Machine-learning estimates, not calculations

We ran estimated r2SCAN+rVV10 on P63/mmc Ho(0001) on I-42d CuAlS2(101) (remark: this method failed a lab check: work of separation) and found that its work of separation (WoS) is 2.3 J/m².
We ran estimated r2SCAN+rVV10 on AlInP₂(112) [zincblende (110)] with a Pt₅Se₄(001) overlayer (remark: this method failed a lab check: work of separation) and found that its work of separation (WoS) is 0.86 J/m².
We ran estimated r2SCAN+rVV10 on P-43m Cu3TaTe4(100) on P4/nmm SrHCl(001) and found that its work of separation (WoS) is 0.46 J/m².
We ran estimated r2SCAN+rVV10 on GaAs(100) with an YCu₅(101̄0) overlayer (remark: this method failed a lab check: work of separation) and found that its work of separation (WoS) is 2.25 J/m².
When MgTa₂O₆(101) with a V₅Si₃(101) overlayer is calculated with estimated r2SCAN+rVV10 (remark: this method failed a lab check: work of separation), the work of separation (WoS) is 2 J/m².
When GeAsSe(001) with a Cs₂TeCl₆(110) overlayer is calculated with estimated r2SCAN+rVV10, the work of separation (WoS) is 0.17 J/m².
We ran estimated r2SCAN+rVV10 on the Mo₂N(001)–In(101) interface (remark: this method has passed no lab check, and failed one on pairs that react) and found that its interfacial cleavage energy is 2.07 J/m².
When TaSi₂(101̄1) with a MgAu(110) overlayer is calculated with estimated r2SCAN+rVV10, the work of separation (WoS) is 2.09 J/m².
We ran estimated r2SCAN+rVV10 on Ni₃C(011̄2) with a Co₂MnSi(111) overlayer and found that its work of separation (WoS) is 4.35 J/m².
We ran estimated r2SCAN+rVV10 on the MoSi-terminated Mo₃Si(001)–Ir(001) interface (remark: this method has passed no lab check, and failed one on pairs that react) and found that its interfacial cleavage energy is 5.35 J/m².
We ran estimated r2SCAN+rVV10 on Li₂PdO₂(011) with a Pt₂B(101̄0) overlayer (remark: this method failed a lab check: work of separation) and found that its work of separation (WoS) is 1.03 J/m².
We ran estimated r2SCAN+rVV10 on ZrSi₂(021) with a NiMnSb(111) overlayer and found that its work of separation (WoS) is 2.79 J/m².
We ran estimated r2SCAN+rVV10 on I4/mcm Ni2B(110) on Immm V3B4(112) and found that its work of separation (WoS) is 5.03 J/m².
We ran estimated r2SCAN+rVV10 on the BaO-terminated BaSnO₃(001)–Pt(001) interface (remark: this method failed a lab check: a work of adhesion's change between two substrates) and found that its interfacial cleavage energy is 1.2 J/m².
When Ca₂Si(011) with a K₂S₃(100) overlayer is calculated with estimated r2SCAN+rVV10, the work of separation (WoS) is 1.62 J/m².
We ran estimated r2SCAN+rVV10 on Rh(111) on ZrO2(111) (baddeleyite structure) (remark: this method failed a lab check: a work of adhesion's change between two substrates) and found that its interfacial cleavage energy is 1.43 J/m².